{"compound": "amorphous Se-In-Ga (11 at.% In and 3 at.% Ga, balance Se)", "method": "ML-r²SCAN+rVV10", "remark": "a learned potential made the glass", "formation energy [eV/atom]": -0.12}
{"compound": "amorphous P-Ti (42 at.% Ti, balance P)", "method": "ML-r²SCAN", "remark": "a learned potential made the glass", "formation energy [eV/atom]": -0.80}
{"compound": "amorphous InTeON (25.5 at.% In, 13.1 at.% Te, 55.3 at.% O and 6.1 at.% N)", "method": "ML-r²SCAN+rVV10", "remark": "a learned potential made the glass", "formation energy [eV/atom]": -1.54}
{"compound": "amorphous tantalum silicon barium oxide (Si/(Ta+Si+Ba) = 0.22, Ba/(Ta+Si+Ba) = 0.12)", "method": "ML-r²SCAN+rVV10", "remark": "a learned potential made the glass", "formation energy [eV/atom]": -3.07}
{"compound": "amorphous Ca-Zr-La (12 at.% Zr and 11 at.% La, balance Ca)", "method": "ML-r²SCAN", "remark": "a learned potential made the glass", "formation energy [eV/atom]": 0.14}
{"compound": "amorphous Co-Ta-P (33 at.% Ta and 15 at.% P, balance Co)", "method": "ML-r²SCAN", "remark": "a learned potential made the glass", "formation energy [eV/atom]": -0.22}
{"compound": "amorphous Sb30Ge11Ag3Te56", "method": "ML-r²SCAN+rVV10", "remark": "a learned potential made the glass", "formation energy [eV/atom]": 0.03}
{"compound": "amorphous B-Se (35 at.% Se, balance B, 2.061 g/cc)", "method": "ML-r²SCAN+rVV10", "remark": "a learned potential made the glass", "formation energy [eV/atom]": 0.13}
{"compound": "amorphous ITZO (Sn:Zn:In = 68:17:15)", "method": "ML-r²SCAN+rVV10", "remark": "a learned potential made the glass", "formation energy [eV/atom]": -1.73}
{"compound": "amorphous Al-Te-Ge (39 at.% Te and 7 at.% Ge, balance Al)", "method": "ML-r²SCAN+rVV10", "remark": "a learned potential made the glass", "formation energy [eV/atom]": -0.25}
{"compound": "amorphous Nb71Ag29 oxide", "method": "ML-r²SCAN+rVV10", "remark": "a learned potential made the glass", "formation energy [eV/atom]": -2.48}
{"compound": "amorphous barium tantalum aluminum hafnium oxide (Ta/(Ba+Ta+Al+Hf) = 0.26, Al/(Ba+Ta+Al+Hf) = 0.09, Hf/(Ba+Ta+Al+Hf) = 0.05)", "method": "ML-r²SCAN+rVV10", "remark": "a learned potential made the glass", "formation energy [eV/atom]": -3.25}
{"compound": "amorphous zirconium silicon calcium oxide (Si/(Zr+Si+Ca) = 0.35, Ca/(Zr+Si+Ca) = 0.19)", "method": "ML-r²SCAN+rVV10", "remark": "a learned potential made the glass", "formation energy [eV/atom]": -3.38}
{"compound": "amorphous Se-Si-Te (33 at.% Si and 21 at.% Te, balance Se)", "method": "ML-r²SCAN+rVV10", "remark": "a learned potential made the glass", "formation energy [eV/atom]": -0.26}
{"compound": "amorphous N:H (30 at.% H, 2.319 g/cc)", "method": "ML-r²SCAN+rVV10", "remark": "a learned potential made the glass", "formation energy [eV/atom]": 0.04}
{"compound": "amorphous Se-S-Ge-Fe (28 at.% S, 25 at.% Ge and 13 at.% Fe, balance Se)", "method": "ML-r²SCAN+rVV10", "remark": "a learned potential made the glass", "formation energy [eV/atom]": -0.30}
{"compound": "amorphous Mg59Ta37Ti4 oxide", "method": "ML-r²SCAN+rVV10", "remark": "a learned potential made the glass", "formation energy [eV/atom]": -3.04}
{"compound": "amorphous tin silicon lutetium oxide (Si/(Sn+Si+Lu) = 0.36, Lu/(Sn+Si+Lu) = 0.28)", "method": "ML-r²SCAN+rVV10", "remark": "a learned potential made the glass", "formation energy [eV/atom]": -2.69}
{"compound": "amorphous PSiON (18.4 at.% P, 16.3 at.% Si, 38.5 at.% O and 26.8 at.% N)", "method": "ML-r²SCAN+rVV10", "remark": "a learned potential made the glass", "formation energy [eV/atom]": -1.82}
{"compound": "amorphous Te-Sb-Y-S (10 at.% Sb, 10 at.% Y and 6 at.% S, balance Te)", "method": "ML-r²SCAN+rVV10", "remark": "a learned potential made the glass", "formation energy [eV/atom]": -0.16}
{"compound": "amorphous S-Te-Sb-As (29 at.% Te, 20 at.% Sb and 19 at.% As, balance S)", "method": "ML-r²SCAN+rVV10", "remark": "a learned potential made the glass", "formation energy [eV/atom]": -0.04}
{"compound": "amorphous Al41H26N33 at 2.117 g/cm³", "method": "ML-r²SCAN+rVV10", "remark": "a learned potential made the glass", "formation energy [eV/atom]": -1.26}
{"compound": "amorphous Se-Te-Sb-Ge (25 at.% Te, 15 at.% Sb and 14 at.% Ge, balance Se)", "method": "ML-r²SCAN+rVV10", "remark": "a learned potential made the glass", "formation energy [eV/atom]": -0.10}
{"compound": "amorphous titanium niobium yttrium oxide (Nb/(Ti+Nb+Y) = 0.25, Y/(Ti+Nb+Y) = 0.05)", "method": "ML-r²SCAN+rVV10", "remark": "a learned potential made the glass", "formation energy [eV/atom]": -3.21}
{"compound": "amorphous titanium bismuth oxide (Ti0.77Bi0.23O1.885)", "method": "ML-r²SCAN+rVV10", "remark": "a learned potential made the glass", "formation energy [eV/atom]": -2.92}
{"compound": "amorphous aluminum hafnium niobium oxide (Hf/(Al+Hf+Nb) = 0.18, Nb/(Al+Hf+Nb) = 0.16)", "method": "ML-r²SCAN+rVV10", "remark": "a learned potential made the glass", "formation energy [eV/atom]": -3.26}
{"compound": "amorphous Zr-W-N (28 at.% W and 25 at.% N, balance Zr)", "method": "ML-r²SCAN", "remark": "a learned potential made the glass", "formation energy [eV/atom]": -0.59}
{"compound": "amorphous zirconium calcium phosphorus oxide (Ca/(Zr+Ca+P) = 0.43, P/(Zr+Ca+P) = 0.08)", "method": "ML-r²SCAN+rVV10", "remark": "a learned potential made the glass", "formation energy [eV/atom]": -3.46}
{"compound": "amorphous Hf-Si-Ti-O (cation ratio Hf:Si:Ti = 77:15:8)", "method": "ML-r²SCAN+rVV10", "remark": "a learned potential made the glass", "formation energy [eV/atom]": -3.57}
{"compound": "amorphous silicon yttrium phosphorus calcium oxide (Y/(Si+Y+P+Ca) = 0.11, P/(Si+Y+P+Ca) = 0.07, Ca/(Si+Y+P+Ca) = 0.07)", "method": "ML-r²SCAN+rVV10", "remark": "a learned potential made the glass", "formation energy [eV/atom]": -3.05}
{"compound": "amorphous Sb-Te-Se-Si (26 at.% Te, 19 at.% Se and 14 at.% Si, balance Sb)", "method": "ML-r²SCAN+rVV10", "remark": "a learned potential made the glass", "formation energy [eV/atom]": -0.04}
{"compound": "amorphous Ti32Al25Sc23Ta20 oxide", "method": "ML-r²SCAN+rVV10", "remark": "a learned potential made the glass", "formation energy [eV/atom]": -3.34}